Estimates from a network trained on simulations for real and hypothetical materials

Crystal & Space group & System & Method & IP [eV] \\
\hline
Rb$_2$Te$_2$ (110) & Pbam & from the bulk band edges & ML-HSE06 hybrid DFT & 3.09 \\
LaCs(SeO4)2 & P-1 & (001) surface, from the bulk band edges & ML-r2SCAN meta-GGA & 7.51 \\
MnZn$_4$Fe$_{14}$F$_{45}$ (013) & Pmm2 & from the bulk band edges & ML-r²SCAN+U & 6.23 \\
Cd$_2$ZnO$_3$ (310) & Cmc2$_1$ & from the bulk band edges & ML-r2SCAN meta-GGA & 5.82 \\
Cs2TeO4 & Pnma & (101) surface, from the bulk band edges & ML-HSE06 hybrid DFT & 7.19 \\
ordered Cd$_{0.875}$Zn$_{0.125}$Te (100) & F-43m & from the bulk band edges & ML-r²SCAN+rVV10 & 5.31 \\
CaBiTaO$_6$ (0001) & P-31c & from the bulk band edges & ML-r2SCAN meta-GGA & 6.59 \\
PbFe$_2$O$_5$ (001) & Pmmn & from the bulk band edges & ML-r²SCAN+U & 6.44 \\